Estimates for ideal, clean interfaces

Crystal  Functional  Remark  Work of separation [J/m2]
tetragonal Ti$_{4}$O$_{5}$(001)/cubic InSb(100) interface  estimated r2SCAN+rVV10  this method failed a lab check: work of separation  1.04
WC-type MoP(10-11)/cubic ScPdSb(110) interface  estimated r2SCAN+rVV10  this method failed a lab check: work of separation  2.58
A15 Cr$_{3}$Si(110)/hexagonal TaB$_{2}$(10-12) interface  estimated r2SCAN+rVV10  -  5.38
L21 Co$_{2}$FeAl(110)/orthorhombic Ba$_{2}$ZnAs$_{2}$(010) interface  estimated r2SCAN+rVV10  this method failed a lab check: work of separation  1.17
P63/m Nb3Te4(10-10) on F-43m ThNiSn(110)  estimated r2SCAN+rVV10  this method failed a lab check: work of separation  1.4
P4/mmm NbIr(100) on P6422 TaSi2(10-10)  estimated r2SCAN+rVV10  -  4.56
I4/mmm In(101) on P42/mnm V8N(100)  estimated r2SCAN+rVV10  -  3.01
R-3m RbErS2(0001) on P63mc InN(0001)A  estimated r2SCAN+rVV10  -  0.5
cubic RhSi(100)/cubic Ir(111) interface  estimated r2SCAN+rVV10  -  4.02
Ce(001) on La-ended La2SiO5(010) (X1 oxyorthosilicate structure)  estimated r2SCAN+rVV10  this method failed a lab check: a work of adhesion's change between two substrates  1.45
orthorhombic AlO$_{2}$H(100)/cubic SrZrO$_{3}$(100) interface  estimated r2SCAN+rVV10  -  0.93
cubic Ag$_{3}$PO$_{4}$(110)/cubic InP(110) interface  estimated r2SCAN+rVV10  -  1.17